{"compound": "InBO2", "space_group": "P4_1", "method": "ML-r2SCANh", "static dielectric constant": 12.4}
{"compound": "GdAuTe2", "space_group": "P-421m", "method": "ML-DFT (r2SCAN)", "remark": "without LO-TO splitting", "highest zone-center phonon [cm-1]": 150}
{"compound": "CdZn3KP3", "space_group": "Pmm2", "method": "ML-r2SCAN+rVV10", "shear modulus [GPa]": 30.8}
{"compound": "InHgLaTe3", "space_group": "Cmcm", "method": "ML-r2SCAN+rVV10", "electron effective mass [m_e]": 0.43}
{"compound": "PbHf0.75Ti0.25O3/BiScO3 on Sr0.5Pb0.5SnO3(001)", "method": "an ML model of a dielectric-dependent hybrid with spin–orbit coupling", "remark": "this method failed a lab check", "hole barrier from the first layer into the second [eV]": 0.12}
{"compound": "MgMnSe2", "space_group": "C2", "system": "(100) surface", "method": "ML-r2SCAN+rVV10", "ionization potential [eV]": 6.13}
{"compound": "BeZr2Cs4Cl14", "space_group": "Fm-3m", "method": "ML-r2SCAN+rVV10", "remark": "without LO-TO splitting", "highest zone-center phonon [cm-1]": 467}
{"compound": "P63/mmc Lu(0001) on Pnnm PtO2(100)", "method": "ML-r2SCAN+rVV10 with HSE06 band edges", "remark": "this method failed a lab check", "electron barrier [eV]": 0.90}
{"compound": "Ni4GaIn2Mg2Ge", "space_group": "C2/c", "method": "ML-DFT (r2SCAN)", "plasma frequency [eV]": 4.50}
{"compound": "gallium monoarsenide", "space_group": "F-43m", "system": "Hg_Ga defect", "method": "an ML model of the study of a defect (r2SCAN, against HSE06's band edges)", "remark": "further charges may be stable", "defect's formation energy in mid-gap, under the growth that favours it [eV]": 0.51}
{"compound": "Cu2CdSiSe3S", "space_group": "Pmn21", "method": "ML-r2SCAN+rVV10", "formation energy [eV/atom]": -0.50}
{"compound": "amorphous Si0.59Al0.29Zr0.12O1.855", "method": "ML-DFT (r2SCAN)", "remark": "a learned potential made the glass", "static dielectric constant": 5.92}
{"compound": "Tl2BeO4", "space_group": "I-4", "method": "ML-DFT (r2SCAN)", "bulk modulus [GPa]": 115}
{"compound": "SrFrSiPN4", "space_group": "Cmc2_1", "method": "ML-r2SCAN+D4", "predicted band gap [eV]": 2.89}
{"compound": "amorphous Si0.52Al0.36Ta0.08Sc0.04O1.84", "method": "ML-DFT (r2SCAN)", "remark": "a learned potential made the glass", "formation energy [eV/atom]": -3.00}
{"compound": "P-3m1 Pr2O2Se(0001) on P42/mnm SnO2(100)", "method": "ML-r2SCAN+rVV10 with HSE06 band edges", "remark": "4f levels left out", "valence offset (film less substrate) [eV]": 2.56}